ML estimates:

C8H15FN6O4S [P-1]
functional: ML-r2SCAN + SOC
k-linear conduction-band spin-splitting coefficient: 0.0000 eV Å

triclinic In4Mo3O12 [P1]
functional: ML-r2SCAN
average ħω_LO: 55.7 meV

Cu4Al4Zr3 [Immm]
functional: ML-r2SCAN
ħω_p (max): 3.82 eV

tetragonal K3Mn2Br2Cl5 [I4/mmm]
functional: ML-r2SCAN+U+rVV10
electron mass m* in the basal (ab) plane: 1.39 mₑ

VOF3 [P212121]
functional: ML-r2SCAN
highest zone-center longitudinal optical phonon frequency: 1077 cm^-1

monoclinic In6Cr4Se15 [Cm]
functional: ML-r2SCAN
predicted direct band gap: 0.36 eV

Cu3Au(111) on Y2O3(110) (bixbyite structure)
functional: ML-r2SCAN+rVV10
interfacial separation: 2.26 Å

tetragonal Sr2MgNiGeO6 [I-4m2]
functional: ML-HSE06
predicted band gap including spin-orbit coupling: 4.07 eV

triclinic K3Li2Th4Tl3Te12 [P1]
functional: ML-r2SCAN+rVV10
E_CB2 − E_CB1: 0.26 eV

monoclinic Sc3MnSn2Pd8 [C2/m]
functional: ML-r2SCAN
Fermi-level density of states: 0.396 per eV per atom

hexagonal Hf4ZnC2As [P-6m2]
functional: ML-r2SCAN
Poisson's ratio ν: 0.249

orthorhombic Ba2Y2FeRhO8 [Pnma]
functional: ML-r2SCAN shifted to the HSE06 gap
predicted E_onset − Eg: 0.123 eV